Learned estimates of DFT results for materials that may not exist (not first-principles results)

ML-r2SCAN+rVV10 run on amorphous Si-H (8 at.% H, balance Si, ρ = 2.312 g/cm³) (remark: a learned potential made the glass) finished: modulus of elasticity = 111 GPa
ML-r2SCAN+rVV10 run on amorphous Si73Ti11B11Ta5 oxynitride with 19% N (remark: a learned potential made the glass) finished: modulus of elasticity = 86 GPa
ML-r2SCAN+rVV10 run on amorphous Zn0.45Sn0.32Ge0.23O1.55 (remark: a learned potential made the glass) finished: modulus of elasticity = 100 GPa
ML-r2SCAN run on amorphous Ni0.45Zr0.39B0.16 (remark: a learned potential made the glass; the modulus is about 15% above a fully relaxed glass's) finished: modulus of elasticity = 109 GPa
ML-r2SCAN+rVV10 run on amorphous Bi0.54Sc0.35As0.11 (remark: a learned potential made the glass) finished: modulus of elasticity = 43.4 GPa
ML-r2SCAN+rVV10 run on amorphous Ge0.11Te0.83Se0.06 (remark: a learned potential made the glass) finished: modulus of elasticity = 18.8 GPa
ML-r2SCAN+rVV10 run on amorphous Al0.43Ta0.35Sc0.22O1.85 (remark: a learned potential made the glass) finished: modulus of elasticity = 123 GPa
ML-r2SCAN+rVV10 run on amorphous Ba0.63Zn0.37O (remark: a learned potential made the glass) finished: modulus of elasticity = 45.1 GPa
ML-r2SCAN+rVV10 run on amorphous Sb0.05Te0.53S0.42 (remark: a learned potential made the glass) finished: modulus of elasticity = 17.3 GPa
ML-r2SCAN run on amorphous Ti0.46Ni0.45Mo0.09 (remark: a learned potential made the glass; the modulus is about 15% above a fully relaxed glass's) finished: modulus of elasticity = 113 GPa
ML-r2SCAN+rVV10 run on amorphous In0.55Sn0.39Zn0.06O1.66 (remark: a learned potential made the glass) finished: modulus of elasticity = 115 GPa
ML-r2SCAN+rVV10 run on amorphous Ga0.76Ti0.11In0.07Si0.06O1.585 (remark: a learned potential made the glass) finished: modulus of elasticity = 111 GPa
ML-r2SCAN run on amorphous Fe0.73Sc0.11B0.16 (remark: a learned potential made the glass; the modulus is about 15% above a fully relaxed glass's) finished: modulus of elasticity = 136 GPa
ML-r2SCAN+rVV10 run on amorphous Ta0.4Hf0.34Lu0.26O2.07 (remark: a learned potential made the glass) finished: modulus of elasticity = 117 GPa
ML-r2SCAN+rVV10 run on amorphous AlPOxNy (Al:P = 65:35, O:N = 89:11) (remark: a learned potential made the glass) finished: modulus of elasticity = 117 GPa
ML-r2SCAN+rVV10 run on amorphous Sn0.47Te0.25S0.28 (remark: a learned potential made the glass) finished: modulus of elasticity = 26.0 GPa
ML-r2SCAN+rVV10 run on amorphous Si12Sb16Te57S15 (remark: a learned potential made the glass) finished: modulus of elasticity = 17.6 GPa
ML-r2SCAN+rVV10 run on amorphous La62Ti26Zr7Si5 oxide (remark: a learned potential made the glass) finished: modulus of elasticity = 90 GPa
ML-r2SCAN+rVV10 run on amorphous GaLuOxNy (Ga:Lu = 95:5, O:N = 52:48) (remark: a learned potential made the glass) finished: modulus of elasticity = 133 GPa
ML-r2SCAN+rVV10 run on amorphous Ta0.23Sb0.45Se0.32 (remark: a learned potential made the glass) finished: modulus of elasticity = 40.6 GPa
ML-r2SCAN+rVV10 run on amorphous Ta0.6Hf0.4O2.3 (remark: a learned potential made the glass) finished: modulus of elasticity = 110 GPa
ML-r2SCAN run on amorphous Al0.06Ge0.54Si0.4 (remark: a learned potential made the glass; the modulus is about 15% above a fully relaxed glass's) finished: modulus of elasticity = 97 GPa
ML-r2SCAN run on amorphous Fe0.7P0.16N0.14 (remark: a learned potential made the glass; the modulus is about 15% above a fully relaxed glass's) finished: modulus of elasticity = 149 GPa
ML-r2SCAN+rVV10 run on amorphous Hf49Si40Zr11 oxynitride with 7% N (remark: a learned potential made the glass) finished: modulus of elasticity = 114 GPa
ML-r2SCAN+rVV10 run on amorphous SiBAlOxNy (Si:B:Al = 69:21:10, O:N = 85:15) (remark: a learned potential made the glass) finished: modulus of elasticity = 77 GPa
ML-r2SCAN+rVV10 run on amorphous Al73Si23Ta4 oxide (remark: a learned potential made the glass) finished: modulus of elasticity = 129 GPa
ML-r2SCAN+rVV10 run on amorphous Zn0.59Sn0.41O1.41 (remark: a learned potential made the glass) finished: modulus of elasticity = 113 GPa
ML-r2SCAN run on amorphous Ti0.59Ta0.22Zr0.19 (remark: a learned potential made the glass; the modulus is about 15% above a fully relaxed glass's) finished: modulus of elasticity = 84 GPa
ML-r2SCAN run on amorphous Co0.39Ta0.18B0.43 (remark: a learned potential made the glass; the modulus is about 15% above a fully relaxed glass's) finished: modulus of elasticity = 245 GPa
ML-r2SCAN+rVV10 run on amorphous Ti0.14Te0.45S0.41 (remark: a learned potential made the glass) finished: modulus of elasticity = 22.5 GPa
ML-r2SCAN+rVV10 run on amorphous La0.44Al0.32Ta0.24O1.74 (remark: a learned potential made the glass) finished: modulus of elasticity = 94 GPa
ML-r2SCAN+rVV10 run on amorphous Si46Mo33B21 oxide (remark: a learned potential made the glass) finished: modulus of elasticity = 44.1 GPa